Machine-learning estimates, not calculations

crystal; symmetry; case; theory; remark; result
HfO2; Pca21; complex of Sn at a Hf site and a Ti_Hf substitution; estimated HSE06; -; fixed-charge binding energy for Sn_Hf(0) + Ti_Hf(+1) → Sn_Hf–Ti_Hf(+1) 0.14 eV
diamond cubic Si; -; interstitial Li paired with interstitial vanadium; ML-predicted HSE06 hybrid DFT; -; binding energy for E_F = E_v + E_g/2 (energy cost of separating the pair) -0.01 eV
β-Ga2O3; -; nearest-neighbor pair of an extra, interstitial fluorine atom and silicon at an oxygen site; estimated HSE06; shallow levels aren't counted; +4/+3 ionization level above the VBM 1.01 eV
rutile SnO2; P42/mnm; nearest-neighbour configuration of a single C atom replacing O and the Cl_O substitutional defect; estimated HSE06; -; binding energy when E_F lies at mid-gap -0.31 eV
β-Si3N4; -; Mn at an interstitial site as a nearest neighbour of a vacancy left by a missing Si atom; estimated HSE06; -; binding energy (positive if they attract) (v_Si(-4) + Mn_i(0) → v_Si–Mn_i(-4)) 2.03 eV
α-quartz SiO2; -; C_Si-Y_Si pair; estimated HSE06; -; binding energy (positive if they attract) (between neutral defects) 1.52 eV
bixbyite In2O3; Ia-3; nearest-neighbour configuration of interstitial Cu and a single Sr atom replacing In; ML-estimated HSE06; -; binding energy of the +1 complex 1.06 eV
4H-SiC; -; Br on C's site next to interstitial Na; ML-predicted HSE06; -; charge-conserving binding energy for Br_C(+1) + Na_i(+1) → Br_C–Na_i(+2) 0.05 eV
bixbyite Sc2O3; -; C on O's site next to interstitial C; ML-predicted HSE06; shallow levels aren't counted; transition level above valence band (0/-2) 4.37 eV
wurtzite GaN; -; In-on-Ga substitution immediately neighbouring Hf on the Ga sublattice; ML-estimated HSE06; -; energy gain upon Hf_Ga(+1) + In_Ga(0) → Hf_Ga–In_Ga(+1) 0.02 eV
diamond-cubic Ge; Fd-3m; Cr interstitial paired with a H_i interstitial; surrogate HSE06; -; complex binding energy with E_F at mid-gap 1.34 eV
α-Al2O3; -; B_Al substitutional defect and a single Te atom replacing O side by side; surrogate HSE06; -; fixed-charge binding energy for B_Al(-2) + Te_O(0) → B_Al–Te_O(-2) 1.92 eV
TiC; Fm-3m; In_C–V_C complex, rock-salt; estimated r2SCAN; -; migration barrier 5.35 eV
monoclinic ZrO2; -; substitutional In on the Zr sublattice next to an extra, interstitial F atom; ML-HSE06; -; neutral complex dissociation energy 1.46 eV
2H-AlN; -; As on N's site next to Si on Al's site; estimated HSE06; -; defect-pair binding energy for As_N(0) + Si_Al(+1) → As_N–Si_Al(+1) 0.35 eV
ZnS; -; -1 state of Sc_Zn + V_Zn complex, zinc-blende; ML-r2SCAN; -; migration enthalpy 1.42 eV